Calculated results with some random noise added

According to approximate HSE06, Bi on Ge's site next to Bi on Ge's site in α-Ge has a +2/0 ionization level above the VBM of 0.53 eV.